| Formula | Space group | Case | Functional | Remark | Result |
|---|---|---|---|---|---|
| a-Si$_{26}$S$_{74}$ (at.%) | - | - | ML-r²SCAN+D3 | a learned potential made the glass | predicted gap without tail states 3.03 eV |
| C$_2$H$_4$N$_6$O$_2$ | C2/c | - | ML-r²SCAN+rVV10 | - | hole mass 5.9 m_e |
| NiMoO4 | P21/c | (100) surface | an ML model of the study of adsorption in HSE06 (starting from r²SCAN's structures) | - | energy of adsorption of CO from the Heyd–Scuseria–Ernzerhof (HSE06) functional -0.21 eV |
| Au$_2$Ti | Cmcm | - | ML-r2SCAN | - | predicted band gap 0.00 eV |
| In$_3$Au$_2$Ca$_2$ | C2/m | - | ML-r2SCAN | - | compression modulus 60 GPa |
| ZnNi$_6$Si | P4/mmm | - | ML-r2SCAN | - | predicted band gap 0.00 eV |
| In0.5Al0.4375Ga0.0625P/Al0.5625Ga0.4375As0.375Sb0.625 on GaAs(001) | - | - | ML-HSE06 with spin–orbit coupling | this method failed a lab check | barrier height for electrons going from the first layer to the second layer 0.04 eV |
| NbAgCs$_2$S$_4$ | Fddd | - | ML-r2SCAN | - | shear elastic modulus 6.7 GPa |
| VFe2MoS2 | Imm2 | - | ML-r2SCAN | - | compression modulus 142 GPa |
| Fd-3m Si(110) on Fd-3m ZnCr2O4(110) | - | - | ML-r²SCAN+rVV10 with HSE06 band edges | - | barrier height for holes going from the film to the substrate 2.02 eV |
| silver bismuth selenide (AgBiSe$_2$) | Fd-3m | - | ML-HSE06 | - | predicted band gap 1.03 eV |
| Mg$_6$Au$_2$Ir | Immm | - | ML-r2SCAN | - | formation energy from the elements -0.45 eV per atom |